Estimated by a model fitted to DFT

Task: estimate the ML-HSE06 hybrid DFT result for Br on As's site next to Br on As's site in zinc-blende GaAs [F-43m].
Answer: binding energy of the complex for Br_{As}[0] + Br_{As}[0] -> (Br_{As}–Br_{As})[0] (positive means attraction) 0.46 eV